Estimates from a network trained on simulations for real and hypothetical materials:

CuC3NH4Cl (C2) by ML-r²SCAN+rVV10 shifted to the HSE06 gap → birefringence at long wavelengths 0.31
PdGeF6 (P-31c) by ML-r2SCAN → predicted least direct gap 2.36 eV